This document contains no calculations or measurements, only machine-learned estimates of what each named method would give. Some random noise has been added.

We consider Ir(001) in contact with LiYF4(112) (scheelite structure) across an interface containing Si impurities at 3.2e14 cm⁻² (remark: not checked against measurements), for which the ML-estimated r2SCAN work of separation is 0.31 J/m².
Going by ML-estimated r2SCAN, the relaxed work of separation (impurity left on the energetically preferred surface) for rock salt-type ZrN(001) covered first with B at an areal density of 3.8 nm^-2 and then with Sn(100) (remark: not checked against measurements) should be about 1.3 J/m².
The ML-estimated HSE06 functional places the neutral binding energy (referenced to the two isolated neutral defects, positive if pairing is favoured) for the 1NN complex of Se occupying one Si site with interstitial Ti in Si (Fd-3m) at 0.5 eV.
The predicted pair stabilization energy (energy saved by combining two neutral defects into a neutral complex) for one Ga atom in place of a host Al atom directly beside interstitial O in zinc-blende AlAs, using ML-estimated HSE06, is about 0.6 eV.
For reference, the ML-estimated r2SCAN dopant segregation energy (best interface site relative to the semiconductor interior, negative if the interface is preferred) for amorphous ErLaO3 on Si(001) with one Te atom in place of a host Si atom at the interface (remark: an idealized interface; a learned potential made the glass) is -1.1 eV.
